Neural-network predictions for known or invented materials (not first-principles results)

ML-DFT-r2SCAN run on copper titanium oxide CuTi2O5 (space group C2/c), T/K = 300 finished: percent of heat-carrying phonon scattering due to four-phonon processes = 9.5
ML-DFT-r2SCAN run on TmY7Si4O20 (space group P-1), T/K = 300 finished: percent of heat-carrying phonon scattering due to four-phonon processes = 8.7
ML-r2SCAN+rVV10 run on Al2AsP (space group I-42d), at 300 K finished: percent of heat-carrying phonon scattering due to four-phonon processes = 6.5
ML-r2SCAN+U run on radium niobium molybdenum oxide Ra2NbMoO6 (space group Fm-3m), T/K = 300 finished: percent of heat-carrying phonon scattering due to four-phonon processes = 5.9
ML-DFT-r2SCAN run on Bi2Ca2O2S3 (space group C2/m), T/K = 300 finished: percent of heat-carrying phonon scattering due to four-phonon processes = 13.2
ML-DFT-r2SCAN run on LiLaP4O12 (space group R-3), at 300 K finished: percent of heat-carrying phonon scattering due to four-phonon processes = 13.5
ML-DFT-r2SCAN run on Sr2SiF8 (space group P2), at 300 K finished: percent of heat-carrying phonon scattering due to four-phonon processes = 21.1
ML-r2SCAN+U run on potassium gallium chromium oxide K2GaCrO4 (space group P-3m1), T/K = 300 finished: percent of heat-carrying phonon scattering due to four-phonon processes = 6.9
ML-DFT-r2SCAN run on strontium europium iridium oxide Sr3EuIrO6 (space group R-3c), T/K = 300 finished: percent of heat-carrying phonon scattering due to four-phonon processes = 4.34
ML-r2SCAN+rVV10 run on Na10TePt3I2F18 (space group P6_4), T/K = 300 finished: percent of heat-carrying phonon scattering due to four-phonon processes = 14.1
ML-DFT-r2SCAN run on NdLi4NaB2O7 (space group Cm), T/K = 300 finished: percent of heat-carrying phonon scattering due to four-phonon processes = 21.8
ML-r2SCAN+U run on Mg8TaNb2Zn4Co3O24 (space group Cmmm), at 300 K finished: percent of heat-carrying phonon scattering due to four-phonon processes = 6.7
ML-DFT-r2SCAN run on Ni2ZnScB3O9 (space group P-1), T/K = 300 finished: percent of heat-carrying phonon scattering due to four-phonon processes = 5.65
ML-r2SCAN+U run on monoclinic CrBiO3, T/K = 300 finished: percent of heat-carrying phonon scattering due to four-phonon processes = 13.0
ML-DFT-r2SCAN run on KSrF3 (space group P1), at 300 K finished: percent of heat-carrying phonon scattering due to four-phonon processes = 16.6
ML-DFT-r2SCAN run on sodium cadmium arsenide NaCdAs (space group I2_13), T/K = 300 finished: percent of heat-carrying phonon scattering due to four-phonon processes = 11.0
ML-r2SCAN+U run on SrNiF5 (space group P212121), at 300 K finished: percent of heat-carrying phonon scattering due to four-phonon processes = 10.9
ML-DFT-r2SCAN run on MnSc2S4 (space group P4/nmm), at 300 K finished: percent of heat-carrying phonon scattering due to four-phonon processes = 6.7
ML-DFT-r2SCAN run on beryllium zinc tin arsenide BeZnSn2As4 (space group I-4), T/K = 300 finished: percent of heat-carrying phonon scattering due to four-phonon processes = 9.2
ML-DFT-r2SCAN run on Pt4Ru3SeS6O3 (space group P2_12_12_1), T/K = 300 finished: percent of heat-carrying phonon scattering due to four-phonon processes = 3.89
ML-r2SCAN+rVV10 run on ZnGeSbP (space group I212121), at 300 K finished: percent of heat-carrying phonon scattering due to four-phonon processes = 9.8
ML-r2SCAN+U run on copper tantalum oxide Cu2Ta4O11 (space group R-3c), T/K = 300 finished: percent of heat-carrying phonon scattering due to four-phonon processes = 23.5
ML-r2SCAN+U run on lithium titanium vanadium oxide Li3TiV2O6 (space group P-1), T/K = 300 finished: percent of heat-carrying phonon scattering due to four-phonon processes = 10.8
ML-DFT-r2SCAN run on Cs2LiAsO4 (space group Cmc21), at 300 K finished: percent of heat-carrying phonon scattering due to four-phonon processes = 17.5
ML-DFT-r2SCAN run on HfCO4 (space group P1), T/K = 300 finished: percent of heat-carrying phonon scattering due to four-phonon processes = 17.9
ML-DFT-r2SCAN run on strontium bismuth aluminum oxide SrBiAlO4 (space group P2_1/m), T/K = 300 finished: percent of heat-carrying phonon scattering due to four-phonon processes = 15.2
ML-DFT-r2SCAN run on InSr2SbO6 (space group Fm-3m), T/K = 300 finished: percent of heat-carrying phonon scattering due to four-phonon processes = 31.9
ML-DFT-r2SCAN run on ZnGeMoO6 (space group P312), at 300 K finished: percent of heat-carrying phonon scattering due to four-phonon processes = 11.6
ML-DFT-r2SCAN run on Hf3ZrPtO10 (space group Pm), at 300 K finished: percent of heat-carrying phonon scattering due to four-phonon processes = 5.60
ML-DFT-r2SCAN run on intermetallic OsAl2 (space group Cmce), T/K = 300 finished: percent of heat-carrying phonon scattering due to four-phonon processes = 2.61
ML-r2SCAN+U run on mullite-type Mn2LaO5, T/K = 300 finished: percent of heat-carrying phonon scattering due to four-phonon processes = 2.48
ML-DFT-r2SCAN run on magnesium beryllium telluride MgBe3Te4 (space group P-43m), T/K = 300 finished: percent of heat-carrying phonon scattering due to four-phonon processes = 8.9